# Output of a DFT surrogate for known or invented materials (not first-principles results)

Ge on Ga's site in Sr5Ga2P6 in Pbam was studied in ML-HSE06 hybrid DFT (remark: further charges may be stable), where its donor level (0/+1) above E<sub>v</sub> equals 0.80 eV.

Within ML-HSE06 + SOC, an In<sub>x</sub>Ga<sub>1−x</sub>As (x = 0.875)/In<sub>0.5</sub>Al<sub>0.1875</sub>Ga<sub>0.3125</sub>P heterostructure grown on In<sub>0.25</sub>Al<sub>0.75</sub>Sb(001) (remark: this method failed a lab check) is found to have an E<sub>v</sub>(In<sub>0.875</sub>Ga<sub>0.125</sub>As) - E<sub>v</sub>(In<sub>0.5</sub>Al<sub>0.1875</sub>Ga<sub>0.3125</sub>P) of 0.15 eV.

amorphous Ti<sub>28</sub>Nb<sub>72</sub> alloy was studied in ML-r2SCAN meta-GGA (remark: a learned potential made the glass), where its energy of formation from the elements equals 0.17 eV per atom.

Rb<sub>5</sub>ScRuW<sub>2</sub>O<sub>12</sub> in P-1 was studied in ML-HSE06 hybrid DFT, where its high-frequency dielectric constant equals 3.60.